Estimates from a network trained on simulations for possibly hypothetical materials:

β-Al$_{0.75}$In$_{0.25}$GaO$_{3}$/β-(Al$_{0.625}$Ga$_{0.375}$)$_{2}$O$_{3}$, ($\bar{2}$01) orientation, at the in-plane lattice constant of β-Al$_{0.75}$Ga$_{1.25}$O$_{3}$ by an ML model of a dielectric-dependent hybrid + spin-orbit coupling (remark: this method failed a lab check) => conduction-band offset (β-Al$_{1.25}$Ga$_{0.75}$O$_{3}$ minus β-Al$_{0.75}$In$_{0.25}$GaO$_{3}$) 0.57 eV
F5 Na1 Nb1 O1 Rb2 (I4mm, no. 107) by ML-r2SCAN => electron band mass 15.7 m_e
amorphous As$_{0.03}$Se$_{0.97}$ by ML-r2SCAN (remark: a learned potential made the glass) => static relative permittivity 8.3
HfIr$_{3}$ contact to InP(110) by ML-r2SCAN => interfacial energy 0.57 J m⁻²